Surrogate-model predictions

crystal; theory; ideal work of separation [J m-2]
rutile-type IrO2(110) on top of perovskite Ti3AlN(100); estimated r2SCAN+rVV10; 4.68
tetragonal TiSb2(112) on top of cubic ScPt(111); estimated r2SCAN+rVV10; 2.06